Estimates, from a fitted model

# ML-estimated bandgap [electron-volts]; ML-estimated melting temperature [K]; ML-estimated total thermal conductivity [W/(m K)]; ML-estimated ΔH_f [eV atom⁻¹]; ML-estimated static dielectric constant
RbGdCO<sub>4</sub> | 5.97 1456 1.9 -2.7 10.3
Pd<sub>0.9</sub>Rh<sub>0.1</sub>S<sub>2</sub> | 0.80 1017 21 -0.29 14.4
YBi<sub>1.13</sub>Sb<sub>0.87</sub>ClO<sub>4</sub> | 2.25 1340 1.7 -2.2 23.3
Rb2Zn2Cd3S2Cl8 | 3.95 825 0.71 -1.5 7.4
Cd<sub>0.81</sub>Zn<sub>0.19</sub>O | 2.51 1527 4.1 -1.4 18.1
Na<sub>9</sub>Ce<sub>2</sub>Nb<sub>3</sub>S<sub>16</sub> | 1.95 1191 0.9 -1.5 13.0
Tl<sub>2</sub>GeSe<sub>3</sub> | 1.40 734 0.41 -0.38 20.8
Ge<sub>0.95</sub>C<sub>0.05</sub>O<sub>2</sub> | 4.94 1289 11 -1.9 7.5
Ba<sub>0.15</sub>O<sub>6</sub>Ru<sub>2</sub>Sr<sub>0.85</sub> | 0.34 1424 5.6 -1.6 17.1
La<sub>3</sub>ErCuSe<sub>7</sub> | 1.60 1610 0.78 -1.9 18.3
RbV<sub>2</sub>I<sub>3</sub>O<sub>13</sub> | 2.25 768 1.1 -1.2 15.8
Mg<sub>2</sub>Cu<sub>2</sub>SiSb<sub>4</sub>Se<sub>12</sub> | 1.14 888 0.67 -0.50 26.9
Ba<sub>8</sub>NaYSe<sub>6</sub>S<sub>4</sub> | 2.91 1736 1.0 -2.2 12.5
Ti<sub>0.9</sub>Sn<sub>0.1</sub>SeO | 0.63 1411 2.6 -2.1 34.3
TiPHO4 | 3.49 914 2.8 -2.5 10.8
tetragonal Bi<sub>0.83</sub>Y<sub>0.17</sub>VO<sub>4</sub> (space group I4<sub>1</sub>/amd) | 2.71 1364 2.0 -2.1 34.3
KMn0.3Sn1.7O4 | 2.81 1613 3.1 -2.0 10.1
Ba<sub>4</sub>Na<sub>0.6</sub>K<sub>0.4</sub>Sb<sub>3</sub>O<sub>12</sub> | 3.77 1772 2.0 -2.5 22.8
EuSm2O4 | 2.42 2296 2.4 -3.6 20.3
Cu<sub>1.85</sub>Ni<sub>0.15</sub>O | 2.41 1452 3.6 -0.64 7.7
ErBrO | 5.59 1697 3.7 -3.3 12.0
K<sub>0.95</sub>Rb<sub>0.05</sub>I | 5.95 909 1.8 -1.7 4.97
BaBe2As2 (space group I4/mmm) | 0.90 1842 3.8 -0.74 19.4
Eu<sub>2</sub>W<sub>2.92</sub>Mo<sub>0.08</sub>O<sub>12</sub> | 3.71 1472 3.2 -2.7 11.6
Cs<sub>4</sub>Mo<sub>6</sub>S<sub>4.6</sub>Se<sub>0.4</sub> | 1.22 1307 1.5 -0.8 10.8
Cs<sub>0.9</sub>Na<sub>0.1</sub>Dy<sub>2</sub>Ag<sub>3</sub>Te<sub>5</sub> | 1.23 1254 0.48 -1.0 14.8
CsScO<sub>2</sub> | 4.90 1840 2.4 -3.0 14.9
NdSbAs<sub>2</sub>O<sub>8</sub> | 3.93 1322 2.4 -2.0 12.3
Na3NdCl6 (space group Fm-3m, cubic) | 6.06 868 1.0 -2.3 7.1
CoFeH<sub>2</sub>O<sub>4</sub> | 1.84 1206 6.2 -1.4 14.9
Pr<sub>1.85</sub>Nd<sub>0.15</sub>MgIrO<sub>6</sub> | 0.72 1900 3.2 -2.8 17.7
SiGdTe<sub>3</sub> | 1.06 1250 1.1 -0.9 14.1